Crystal; Method; Interfacial energy per unit area (γ_int) [J m-2]
HfRh on O-terminated diamond(110); ML-r²SCAN; -3.9
InBi on top of BP(001); ML-r²SCAN; 1.0